Estimates for ideal, clean interfaces

We ran surrogate r²SCAN+rVV10 on Pnnm PtGe2(010) on I4/mcm Zr2Ni(211) and found that its interfacial work of separation is 3.38 J/m2.
When TaB(001) (Cmcm)/As2O5(101) (P212121) is calculated with surrogate r²SCAN+rVV10 (remark: this method failed a lab check: work of separation), the interfacial work of separation is 4.24 J/m2.
When Ca2Nb2O7(110) (Fd-3m)/GaSb(110) (F-43m) is calculated with surrogate r²SCAN+rVV10, the interfacial work of separation is 0.41 J/m2.
We ran surrogate r²SCAN+rVV10 on Ra(100) (Im-3m)/ZrSi2(001) (Cmcm) and found that its interfacial work of separation is 1.09 J/m2.
When V8N(100) (P42/mnm)/As2Se3(010) (P21/c) is calculated with surrogate r²SCAN+rVV10 (remark: this method failed a lab check: work of separation), the interfacial work of separation is 3.13 J/m2.
When TiN(100) (Fm-3m)/LiI(111) (Fm-3m) is calculated with surrogate r²SCAN+rVV10 (remark: this method failed a lab check: work of separation), the interfacial work of separation is 0.47 J/m2.
We ran surrogate r²SCAN+rVV10 on Nb2Se3(10-1) (P21/m)/NbN(100) (Fm-3m) and found that its interfacial work of separation is 1.17 J/m2.
We ran surrogate r²SCAN+rVV10 on Cu(001) bonded to CuAl2-structured Mo2B(101) (remark: this method has passed no lab check, and failed one on pairs that react) and found that its interfacial work of separation is 3.73 J/m2.
We ran surrogate r²SCAN+rVV10 on YGa2(0001) (P6/mmm)/TiN(100) (Fm-3m) and found that its interfacial work of separation is 1.64 J/m2.
When Pmn21 WTe2(001) on Fm-3m PbSe(100) is calculated with surrogate r²SCAN+rVV10 (remark: this method failed a lab check: work of separation), the interfacial work of separation is 0.33 J/m2.
When SrGeTeO6(0001) (P312)/Ba3As2O8(0001) (R-3m) is calculated with surrogate r²SCAN+rVV10, the interfacial work of separation is 1.2 J/m2.
When PaAs2(001) (P4/nmm)/Ga(111) (Cmce) is calculated with surrogate r²SCAN+rVV10, the interfacial work of separation is 1.24 J/m2.
When YAg(111) (Pm-3m)/TaB(111) (Cmcm) is calculated with surrogate r²SCAN+rVV10, the interfacial work of separation is 2.98 J/m2.
We ran surrogate r²SCAN+rVV10 on Re(0001) (P63/mmc)/KNdS2(0001) (R-3m) (remark: this method failed a lab check: work of separation) and found that its interfacial work of separation is 0.5 J/m2.
When Fm-3m ScS(100) on R-3c Al2O3(11-23) is calculated with surrogate r²SCAN+rVV10 (remark: this method failed a lab check: work of separation), the interfacial work of separation is 1.56 J/m2.
We ran surrogate r²SCAN+rVV10 on PbTiO3(100) (Pm-3m)/Cu2S(101) (P43212) and found that its interfacial work of separation is 0.67 J/m2.
When TiW(110) (Fd-3m) [bcc (110)]/Ta(110) (Im-3m) is calculated with surrogate r²SCAN+rVV10, the interfacial work of separation is 5.77 J/m2.
We ran surrogate r²SCAN+rVV10 on P-3m1 Ag2F(10-10) on Pn-3m SiC2N4(100) (remark: this method failed a lab check: work of separation) and found that its interfacial work of separation is 0.98 J/m2.
When P21/m HfS3(001) on Fm-3m Rb2SnCl6(110) is calculated with surrogate r²SCAN+rVV10, the interfacial work of separation is 0.18 J/m2.
When Co2MnGe(111) (Fm-3m)/ZnGeAs2(110) (I-42d) is calculated with surrogate r²SCAN+rVV10 (remark: this method failed a lab check: work of separation), the interfacial work of separation is 2.63 J/m2.
We ran surrogate r²SCAN+rVV10 on LiPd(0001) (P-6m2)/Sb2Te3(0001) (R-3m) (remark: this method failed a lab check: work of separation) and found that its interfacial work of separation is 1.48 J/m2.
We ran surrogate r²SCAN+rVV10 on SrZrO3(010) (Pnma)/SnSe(010) (Cmcm) and found that its interfacial work of separation is 0.89 J/m2.
We ran surrogate r²SCAN+rVV10 on Au(111) (Fm-3m)/CaAg(111) (Cmcm) and found that its interfacial work of separation is 2.25 J/m2.
When Ru(0001) bonded to rock salt-structured ZrN(110) is calculated with surrogate r²SCAN+rVV10 (remark: this method has passed no lab check, and failed one on pairs that react), the interfacial work of separation is 3.89 J/m2.
We ran surrogate r²SCAN+rVV10 on Pd4Se(100) (P-421c)/TbMg(110) (Pm-3m) and found that its interfacial work of separation is 3.8 J/m2.
We ran surrogate r²SCAN+rVV10 on LaRu2(111) (Fd-3m)/SrF2(111) (Fm-3m) (remark: this method failed a lab check: work of separation) and found that its interfacial work of separation is 0.6 J/m2.
We ran surrogate r²SCAN+rVV10 on TaIr3(111) (Pm-3m)/NbPd3(001) (I4/mmm) and found that its interfacial work of separation is 5.4 J/m2.
When Al(111) bonded to anti-anatase-structured Mo2N(001) is calculated with surrogate r²SCAN+rVV10 (remark: this method has passed no lab check, and failed one on pairs that react), the interfacial work of separation is 2.92 J/m2.
When Pm-3m TmIn3(110) on P21/m HfS3(001) is calculated with surrogate r²SCAN+rVV10 (remark: this method failed a lab check: work of separation), the interfacial work of separation is 1.35 J/m2.
When V2AlC(0001) (P63/mmc)/PtGeSe(010) (Pca21) is calculated with surrogate r²SCAN+rVV10 (remark: this method failed a lab check: work of separation), the interfacial work of separation is 3.06 J/m2.
When In(001) (I4/mmm)/GeSe(100) (Pnma) is calculated with surrogate r²SCAN+rVV10 (remark: this method failed a lab check: work of separation), the interfacial work of separation is 0.51 J/m2.
We ran surrogate r²SCAN+rVV10 on Mo(110) bonded to Ti-terminated 211 MAX-structured Ti2AlC(0001) (remark: this method has passed no lab check, and failed one on pairs that react) and found that its interfacial work of separation is 5.36 J/m2.